Task: estimate the ML-HSE06 with spin–orbit coupling result for the junction between GaAs and Si0.28125Ge0.71875, pseudomorphic on GaAs(001) (remark: this method failed a lab check).
Answer: electron barrier from the first layer into the second 0.0 eV

Q: What does ML-HSE06 with spin–orbit coupling give for Hg0.625Zn0.375Se/Cd0.375Mg0.625S0.0625Se0.9375 on GaSb(110) (remark: this method failed a lab check)?
A: The electron barrier from the first layer into the second is 1.3 eV.